NaCoPaO4 (Imma) by ML-r2SCAN+U and HSE06 => static dielectric constant ε_0 12.6
LuTaO4 (C2/c), (110) facet, from the bulk band edges by ML-DFT (r2SCAN) => IP 5.83 eV
InTaN2 (Pna2_1) by ML-hybrid DFT (HSE06) => predicted band gap E_g 2.03 eV
Cu(100)/BeTe(110) stack by ML-r2SCAN+rVV10 with HSE06 band edges (remark: this method failed a lab check) => electron Schottky barrier 1.34 eV
B(SeO2)(AsF6) (P2_1/c) by ML-DFT (r2SCAN) => elastic shear modulus 5.8 GPa
ZnSe0.25Te0.75/MgS on Zn0.9375Cd0.0625Se(110) by ML-HSE06 with spin–orbit coupling (remark: this method failed a lab check) => CBM of MgS relative to ZnSe0.25Te0.75 0.06 eV
SrHf15Ti16Al16 (P-3m1) by ML-DFT (r2SCAN) => bulk modulus K 107 GPa
Gd2Ca(SO4)2(TeO3)2 (P-1), at T = 300 K by ML-DFT (r2SCAN) => isotopically pure κ_ph 1.22 W/(m·K)
V2O(PaO4) (Pnma) by ML-r2SCAN+U and HSE06 => high-frequency dielectric constant 6.67
BiOF (P4/nmm), vanadium-for-bismuth substitution by ML-DD-RSH-CAM (remark: further charges may be stable) => (+1/0) CTL above the VBM 2.11 eV
SnWO4 (I41md) by ML-hybrid DFT (HSE06) => predicted band gap E_g 0.45 eV
HoBe3B2 (P6/mmm) by ML-DFT (r2SCAN) => room-temperature resistivity 14.1 micro-ohm cm
stack of two YGeBr monolayers by ML-r2SCAN+rVV10 (remark: this method failed a lab check) => work of separation W_sep 0.255 J m⁻²
BaTa6O16 (Cm) by ML-r2SCANh => static dielectric constant ε_0 45.2
Pnma BaSi2O5(100) on Pm-3m BaSnO3(100) by ML-r2SCAN+rVV10 with HSE06 band edges => VBM of BaSi2O5 relative to BaSnO3 -1.19 eV
Re(0001) on rutile-type IrO2(110) by ML-r2SCAN+rVV10 (remark: this method failed a lab check) => W_sep 3.25 J m⁻²
RuSe2 (Pa-3), (100) facet by ML-r2SCAN+rVV10 => IP 5.17 eV
SrSnO3/BiGa0.25Al0.75O3 heterojunction on a (001) CaTi0.75Ge0.25O3 substrate by an ML model of a dielectric-dependent hybrid with spin–orbit coupling (remark: this method failed a lab check) => VBM of SrSnO3 relative to BiAl0.75Ga0.25O3 -1.61 eV
Tl in Ti at 600 K by ML-DFT (r2SCAN) => grain-boundary segregation free energy ΔG_seg -0.33 eV
Ba3GeSe4 (Pmn21) by ML-G0W0 with spin-orbit coupling => predicted band gap E_g 3.02 eV
Bi0.5Y0.5ScO3/KNb0.25Ta0.75O3 heterojunction on a (001) BaSn0.75Ti0.25O3 substrate by an ML model of a dielectric-dependent hybrid with spin–orbit coupling (remark: this method failed a lab check) => CBM of KTa0.75Nb0.25O3 relative to Y0.5Bi0.5ScO3 -1.47 eV
W5Si3 in contact with CdSe(000-1) by ML-DFT (r2SCAN) => interfacial energy 1.46 J m⁻²
amorphous SiO2/HfO2 stack with an oxide layer whose cations are 50% gallium and 50% molybdenum by ML-DFT (r2SCAN) (remark: a learned potential made the glass; this method failed a lab check; the HfO2 is largely crystalline) => threshold voltage shift ΔV_th -0.018 V
YZr on amorphous ZrO2 by ML-DFT (r2SCAN) (remark: a learned potential made the glass; this method failed a lab check) => eWF 3.60 eV